- WO₃(001)–Os(0001) interface: ML-r2SCAN+rVV10 (remark: this method failed a lab check) interface separation energy 0.90 J/m2
- Mn₂La₃O₈(OH) (P2₁/m, no. 11): ML-r2SCAN+U and HSE06 high-frequency dielectric constant 4.52
- Sr₄Ce₂Np₂P₇N (P2/m, no. 10): ML-r2SCAN+rVV10, quasi-harmonic to first order average linear CTE at 300 K (r2SCAN) 10.0 ppm/K
- single-layer ZrS₃ in contact with ZrSiTe: ML-r2SCAN+rVV10 W_ad (unrelaxed) 0.28 J/m2
- In3GaNi2O8 (P-1), interstitial Ni, in the growth that favours it most: ML-r2SCAN with HSE06 band edges (remark: further charges may be stable) formation energy for E_F in the middle of the band gap 0.71 eV
- C₁₂H₁₄CoF₂P₂O₈ (C2/m, no. 12): ML-HSE predicted band-gap energy 4.12 eV
- PbZr₀.₂₅Ti₀.₇₅O₃/AgTa₀.₅Sb₀.₅O₃ heterojunction, coherently strained to (001)-oriented SrTiO₃: an ML model of a dielectric-dependent hybrid+SOC (remark: this method failed a lab check) band offset CBM(AgTa₀.₅Sb₀.₅O₃) − CBM(PbZr₀.₂₅Ti₀.₇₅O₃) 0.64 eV
- TiV5Mo2 (I4/mmm), (101) surface: ML-BEEF-vdW, on RPBE's structures BEEF-vdW hydrogen adsorption energy E_ads -0.83 eV
- Cu₂CdSiTe₄(001)/4H SiC(112̄0) interface: ML-r2SCAN+rVV10 (remark: this method failed a lab check) work of separation per unit area 1.17 J/m2
- intermetallic Rh₅GaTi₂ (Immm, no. 71): ML-r²SCAN Drude plasma energy ħΩ_p 3.55 eV
- Mo(110) on TeO2(100) (paratellurite structure): ML-r2SCAN+rVV10 (remark: this method failed a lab check) interface separation energy 3.44 J/m2
- amorphous SiO₂/HfO₂ with a mixed-oxide dipole layer (75% Nd, 25% Nb): ML-r²SCAN (remark: a learned potential made the glass; this method failed a lab check; the HfO2 is largely crystalline) change in threshold voltage -0.431 V
- Cd₂HgSe₃ (cadmium mercury selenide) (Cc, no. 9): ML-r²SCAN average LTC at 300 K excluding isotope scattering, from r2SCAN Boltzmann transport calculations 0.82 W m⁻¹ K⁻¹
- ScGe₂(010)/CaCN₂(112̄0) interface: ML-r2SCAN+rVV10 (remark: this method failed a lab check) work of separation per unit area 0.85 J/m2
- CaGa₂S₂Se₂ (Cccm, no. 66), (011)-oriented surface: ML-r2SCAN+rVV10 E_vac − E_VBM 6.51 eV
- hafnium diselenide (P3̄m1, no. 164), (0001)-oriented surface: ML-BEEF-vdW, on RPBE's structures E_ads of OOH (BEEF-vdW) 4.60 eV